Estimated by a model fitted to DFT

[estimated r2SCAN+rVV10] RuAl (111) (Pm-3m)/GeSb2Te4 (0001) (R-3m) (remark: this method failed a lab check: work of separation): work of separation per unit area = 2.72 J m-2
[estimated r2SCAN+rVV10] Y4C5 (110) (Pbam)/WC (10-11) (P-6m2): work of separation per unit area = 3.1 J m-2